Surrogate-model predictions

{"formula": "hafnon (HfSiO4)", "case": "complex formed by a fluorine-on-oxygen substitution and an yttrium-on-hafnium substitution (FO–YHf)", "xc": "ML-predicted HSE06 hybrid DFT", "remark": "shallow levels aren't counted", "ε(+/0) − Ev [eV]": 0.03}
{"formula": "zinc-blende Si0.5Ge0.5", "case": "complex formed by a scandium-on-germanium substitution and the carbon interstitial (Sc_Ge–C_i), alloy in an ordered configuration", "xc": "ML-predicted HSE06 hybrid DFT", "remark": "shallow levels aren't counted", "ε(0/-) − Ev [eV]": 0.49}
{"formula": "B4 ZnO", "case": "complex formed by a carbon-on-zinc substitution and an oxygen-on-zinc antisite (CZn–OZn)", "xc": "ML-predicted HSE06 hybrid DFT", "remark": "shallow levels aren't counted", "ε(3+/2+) − Ev [eV]": 0.52}
{"formula": "ordered Hf0.5Zr0.5O2", "sg": "Pc, no. 7", "case": "complex formed by a scandium-on-zirconium substitution and interstitial oxygen (Sc_Zr–O_i), alloy in an ordered configuration", "xc": "ML-estimated HSE06 hybrid DFT", "remark": "shallow levels aren't counted", "ε(+/-) − Ev [eV]": 1.22}
{"formula": "zinc-blende GaP", "sg": "F-43m, no. 216", "case": "complex formed by a silicon-on-gallium substitution and the vanadium interstitial", "xc": "surrogate HSE06 hybrid DFT", "remark": "shallow levels aren't counted", "ε(+/0) − Ev [eV]": 2.04}
{"formula": "h-BN", "sg": "P63/mmc, no. 194", "case": "complex formed by an indium-on-boron substitution and a silicon-on-nitrogen substitution (InB–SiN)", "xc": "ML-predicted HSE06 hybrid DFT", "remark": "shallow levels aren't counted", "ε(+/0) − Ev [eV]": 2.49}
{"formula": "HfO2", "sg": "Pca21, no. 29", "case": "complex formed by a carbon-on-hafnium substitution and the chromium interstitial (C_Hf–Cr_i)", "xc": "ML-predicted HSE06 hybrid DFT", "remark": "shallow levels aren't counted", "ε(-/2-) − Ev [eV]": 4.21}
{"formula": "cubic ZnS", "case": "complex formed by a fluorine-on-sulfur substitution and the nickel interstitial (F_S–Ni_i)", "xc": "ML-predicted HSE06 hybrid DFT", "remark": "shallow levels aren't counted", "ε(3+/2+) − Ev [eV]": 0.16}
{"formula": "wurtzite AlN", "case": "complex formed by a carbon-on-aluminum substitution and a lithium-on-aluminum substitution (CAl–LiAl)", "xc": "estimated HSE06 hybrid DFT", "remark": "shallow levels aren't counted", "ε(+/0) − Ev [eV]": 0.91}
{"formula": "InGaZnO4", "sg": "P2/m, no. 10", "case": "complex formed by a magnesium-on-indium substitution and interstitial oxygen (Mg_In–O_i), alloy in an ordered configuration", "xc": "estimated HSE06 hybrid DFT", "remark": "shallow levels aren't counted", "ε(+/0) − Ev [eV]": 0.35}
{"formula": "rutile TiO2", "case": "complex formed by an antimony-on-titanium substitution and a silicon-on-oxygen substitution (SbTi–SiO)", "xc": "ML-HSE06 hybrid DFT", "remark": "shallow levels aren't counted", "ε(0/-) − Ev [eV]": 3.06}
{"formula": "4H-SiC", "case": "complex formed by a fluorine-on-carbon substitution and a tin-on-carbon substitution (FC–SnC)", "xc": "ML-estimated HSE06 hybrid DFT", "remark": "shallow levels aren't counted", "ε(3+/+) − Ev [eV]": 0.8}